monoclinic MgSeGe₄·H₂Ge [C2/c, monoclinic] was studied in ML-r2SCAN, where its static permittivity equals 12.7.